Estimated by a model fitted to DFT

diamond cubic Si, first-neighbour pair formed by a single Li interstitial and Si at an interstitial site / estimated HSE06 (remark: shallow levels aren't counted) / transition level below conduction band (+3/+1) 1.01 eV
cubic scandium oxide (space group Ia-3, No. 206), Ca substituting for Sc complexed with an interstitial vanadium atom / ML-predicted hybrid DFT (HSE06) (remark: shallow levels aren't counted) / (0/-) CTL below the CBM 0.8 eV
wurtzite GaN, nearest-neighbor pair of C at a Ga site and an As atom occupying a Ga site / ML-estimated HSE06 (remark: shallow levels aren't counted) / E_C − ε(+3/+1) 1.41 eV
monoclinic HfO2, substitutional N on the O sublattice paired with an extra, interstitial Fe atom / surrogate HSE06 (remark: shallow levels aren't counted) / E_C − ε(+7/+6) 5.08 eV
2H-WS2 (space group P63/mmc), complex of Be in place of one W atom and Cl substituting for S / surrogate HSE06 (remark: shallow levels aren't counted) / E_C − ε(0/-1) 1.37 eV
monoclinic ZrO2, extra Be atom between lattice sites as a nearest neighbour of an extra N atom between lattice sites / ML-predicted HSE06 (remark: shallow levels aren't counted) / transition level below conduction band (+1/0) 2.07 eV
zinc-blende SiGe (space group F-43m), complex of an empty Ge lattice site and one Ni atom in an interstitial position at nearest-neighbour separation, an ordered alloy / surrogate HSE06 (remark: shallow levels aren't counted) / CBM-referenced depth of ε(-1/-2) 0.42 eV